Estimates for ideal, clean interfaces

According to ML-predicted r²SCAN+rVV10, cubic TiC (100) grown on cubic PbSe (100) (remark: this method failed a lab check: work of separation) has a work of separation of 0.81 J/m².

According to ML-predicted r²SCAN+rVV10, Cccm SrGa2Te4(010) on P-3m1 Nd2O2S(0001) has a work of separation of 0.51 J/m².

At the ML-predicted r²SCAN+rVV10 level, a Re (0001) coating on CaO (001) (remark: this method failed a lab check: a work of adhesion's change between two substrates) shows a work of separation of 1.07 J/m².

At the ML-predicted r²SCAN+rVV10 level, orthorhombic SrCO3 (001) grown on 1:2 ordered perovskite Ba3MgNb2O9 (0001) shows a work of separation of 1.64 J/m².

According to ML-predicted r²SCAN+rVV10, fcc Co (111) grown on CsCl-type YbIn (110) has a work of separation of 2.7 J/m².

According to ML-predicted r²SCAN+rVV10, tetragonal TiAl (001) grown on rock-salt GdSb (100) has a work of separation of 2.9 J/m².

At the ML-predicted r²SCAN+rVV10 level, Pnma ZrPtGe(101) on P63/mmc Nb2AlC(0001) shows a work of separation of 4.5 J/m².

At the ML-predicted r²SCAN+rVV10 level, cubic HoTe (100) grown on cubic GaP (100) (remark: this method failed a lab check: work of separation) shows a work of separation of 1.18 J/m².

According to ML-predicted r²SCAN+rVV10, hexagonal ZrB2 (11-20) grown on cubic LiCl (100) (remark: this method failed a lab check: work of separation) has a work of separation of 0.96 J/m².

At the ML-predicted r²SCAN+rVV10 level, orthorhombic HfSi (001) grown on orthorhombic IrGe (011) shows a work of separation of 2.75 J/m².

According to ML-predicted r²SCAN+rVV10, a Rh (001) coating on Ta2C (01−12) (remark: this method has passed no lab check, and failed one on pairs that react) has a work of separation of 5.01 J/m².

According to ML-predicted r²SCAN+rVV10, an Au (001) coating on ZrSiO4 (100) (remark: this method failed a lab check: a work of adhesion's change between two substrates) has a work of separation of 0.71 J/m².

At the ML-predicted r²SCAN+rVV10 level, I4/mcm CoSn2(110) on C2/m Nb6C5(11-1) shows a work of separation of 2.74 J/m².

At the ML-predicted r²SCAN+rVV10 level, β-W (111) grown on hexagonal Cr2AlC (0001) shows a work of separation of 5.53 J/m².

At the ML-predicted r²SCAN+rVV10 level, I-42d AgInSe2(110) on Fm-3m BaF2(110) shows a work of separation of 0.58 J/m².

According to ML-predicted r²SCAN+rVV10, P-3m1 PtSe2(0001) on C2/m NbSb2(20-1) has a work of separation of 0.52 J/m².

According to ML-predicted r²SCAN+rVV10, bcc Nb (100) grown on tetragonal AgTaF6 (001) (remark: this method failed a lab check: work of separation) has a work of separation of 1.76 J/m².

According to ML-predicted r²SCAN+rVV10, an Ir (001) coating on BaWO4 (101) (remark: this method failed a lab check: a work of adhesion's change between two substrates) has a work of separation of 0.81 J/m².

At the ML-predicted r²SCAN+rVV10 level, tetragonal Nb4N5 (100) grown on cubic LaS (100) shows a work of separation of 1.87 J/m².

At the ML-predicted r²SCAN+rVV10 level, zircon-type YVO4 (110) grown on cubic BN (110) shows a work of separation of 1.35 J/m².

At the ML-predicted r²SCAN+rVV10 level, orthorhombic CaSO4 (001) grown on orthorhombic P (010) shows a work of separation of 0.23 J/m².

At the ML-predicted r²SCAN+rVV10 level, Fm-3m Na2Te(110) on Pnma BaI2(100) shows a work of separation of 0.32 J/m².

According to ML-predicted r²SCAN+rVV10, hexagonal Zr5Si3 (0001) grown on monoclinic Ni3Sn4 (20-1) has a work of separation of 3.05 J/m².

According to ML-predicted r²SCAN+rVV10, hexagonal Cr2AlC (0001) grown on trigonal La2O3 (0001) (remark: this method failed a lab check: work of separation) has a work of separation of 1.66 J/m².

According to ML-predicted r²SCAN+rVV10, tetragonal Ta2Ni (211) grown on cubic KCl (100) (remark: this method failed a lab check: work of separation) has a work of separation of 0.59 J/m².

At the ML-predicted r²SCAN+rVV10 level, Cu3Au-type PaIr3 (100) grown on CsCl-type TmTl (100) shows a work of separation of 4.5 J/m².

At the ML-predicted r²SCAN+rVV10 level, Cd(0001) on RuO2(101) (rutile structure) (remark: this method has passed no lab check, and failed one on pairs that react) shows a work of separation of 1.14 J/m².

At the ML-predicted r²SCAN+rVV10 level, a Tl (0001) coating on rutile-structured GeO2 (101) (remark: this method failed a lab check: a work of adhesion's change between two substrates) shows a work of separation of 0.84 J/m².

At the ML-predicted r²SCAN+rVV10 level, trigonal Zr5Te6 (11-20) grown on tetragonal InBi (001) shows a work of separation of 1.19 J/m².

According to ML-predicted r²SCAN+rVV10, D88 Ti5Si3 (10-10) grown on body-centered tetragonal In (110) has a work of separation of 2.65 J/m².

According to ML-predicted r²SCAN+rVV10, CrB-type NiB (111) grown on δ-Ni2Si (001) has a work of separation of 3.46 J/m².

According to ML-predicted r²SCAN+rVV10, Zr(0001) on LiYF4(101) (scheelite structure) (remark: this method failed a lab check: a work of adhesion's change between two substrates) has a work of separation of 0.86 J/m².